According to ML-r²SCAN, monoclinic Cd2BPb3N2F7 [P2_1/c, no. 14] has a frequency of the strongest IR mode of 1117 cm⁻¹.
At the ML-r2SCAN+U and HSE06 level, triclinic Cr3B7O13F [P-1, no. 2] shows a frequency of the strongest IR mode of 1054 cm⁻¹.
At the ML-r2SCAN and HSE06 level, orthorhombic lithium ozonide [Imm2, no. 44] shows a frequency of the strongest IR mode of 825 cm⁻¹.
According to ML-r2SCAN+U and HSE06, tetragonal LuNiO2 [I4_1/amd, no. 141] has a frequency of the strongest IR mode of 422 cm⁻¹.
At the ML-r2SCAN+rVV10 and r2SCAN level, BaCeCuTeS2 [Cmcm] shows a frequency of the strongest IR mode of 187 cm⁻¹.
At the ML-PBEsol+U level, EuHgScS4 [Ama2] shows a frequency of the strongest IR mode of 209 cm⁻¹.
At the ML-r2SCAN+U and HSE06 level, cubic Sr3Mg7O13Cl [F-43c, no. 219] shows a frequency of the strongest IR mode of 469 cm⁻¹.
At the ML-r²SCAN level, hexagonal WSi2As4 [P-6m2, no. 187] shows a frequency of the strongest IR mode of 351 cm⁻¹.
At the ML-r2SCAN+U+rVV10 and HSE06 level, orthorhombic Tl3CoCuI2Cl5 [Pna2_1, no. 33] shows a frequency of the strongest IR mode of 198 cm⁻¹.
According to ML-r2SCAN and HSE06, pyrochlore Sm2Tc2O7 has a frequency of the strongest IR mode of 459 cm⁻¹.
According to ML-r2SCAN+U and HSE06, tetragonal Ti2TlZnCr2O9 [P-42_1m, no. 113] has a frequency of the strongest IR mode of 371 cm⁻¹.
According to ML-r²SCAN, orthorhombic BaAl2S6 [Cmce, no. 64] has a frequency of the strongest IR mode of 406 cm⁻¹.
According to ML-r2SCAN+rVV10 and r2SCAN, triclinic SrSb2Br12 [P-1, no. 2] has a frequency of the strongest IR mode of 223 cm⁻¹.
According to ML-r2SCAN and HSE06, tetragonal SnSrMoO6 [P4_2nm, no. 102] has a frequency of the strongest IR mode of 416 cm⁻¹.
According to ML-r2SCAN+rVV10 and r2SCAN, SnH5C2NbO3 [Cc] has a frequency of the strongest IR mode of 1134 cm⁻¹.
At the ML-r²SCAN level, monoclinic Ca2Ti4O9F2 [C2/m, no. 12] shows a frequency of the strongest IR mode of 374 cm⁻¹.
According to ML-r²SCAN, BaSrCu2S3 [I4mm] has a frequency of the strongest IR mode of 181 cm⁻¹.
According to ML-r2SCAN+rVV10 and r2SCAN, BeBr2 [Ibam] has a frequency of the strongest IR mode of 435 cm⁻¹.
According to ML-r²SCAN, orthorhombic LiSc2MoO5 [Pmma, no. 51] has a frequency of the strongest IR mode of 381 cm⁻¹.
At the ML-r2SCAN+rVV10 and r2SCAN level, WBrClO2 [P-3m1] shows a frequency of the strongest IR mode of 680 cm⁻¹.
At the ML-r²SCAN level, Sr2VO4Br [Pbcm] shows a frequency of the strongest IR mode of 823 cm⁻¹.
At the ML-r2SCAN+U+rVV10 and HSE06 level, monoclinic CrIn2F6 [C2/c, no. 15] shows a frequency of the strongest IR mode of 431 cm⁻¹.
At the ML-r²SCAN level, Na2ZnAlF7 [Imma] shows a frequency of the strongest IR mode of 581 cm⁻¹.
At the ML-r²SCAN level, rhombohedral barium calcium tungsten oxide [R-3, no. 148] shows a frequency of the strongest IR mode of 516 cm⁻¹.